Values estimated by a neural network for real and hypothetical materials (not calculations)

ML-hybrid DFT (HSE06) run on Sm3Bi5O12 [I-43m] finished: high-frequency dielectric constant = 4.55
ML-r2SCANh run on Ba8GeTi7O24 [P-31c] finished: high-frequency dielectric constant = 4.89
ML-hybrid DFT (HSE06) run on Bi3SbO7 [C2221] finished: high-frequency dielectric constant = 5.37
ML-hybrid DFT (HSE06) run on Rb2Fe3Se4 [Fmmm] finished: high-frequency dielectric constant = 5.55
ML-DFT (r2SCAN) run on Rb2HgO2 [I4/mmm] finished: high-frequency dielectric constant = 2.96
ML-r2SCAN+rVV10 and HSE06 run on CuZrCl6·4H2O [P21/c] finished: high-frequency dielectric constant = 2.80
ML-DFT (r2SCAN) run on Sr2SmSbO6 [Fm-3m] finished: high-frequency dielectric constant = 3.72
ML-r2SCAN and PBEsol+U run on Ca2CuFeO3S [P4/nmm] finished: high-frequency dielectric constant = 6.84
ML-DFT (r2SCAN) run on Na2Sr3In6Si3Ag6S22 [P1] finished: high-frequency dielectric constant = 5.46
ML-r2SCANh run on CaGd2BeO5 [Pna21] finished: high-frequency dielectric constant = 3.95
ML-PBEsol+U run on Ca2HfPtO6 [P21/c] finished: high-frequency dielectric constant = 5.70
ML-r2SCAN and r2SCAN+rVV10 run on Ca2ZnSb2 [R32] finished: high-frequency dielectric constant = 11.6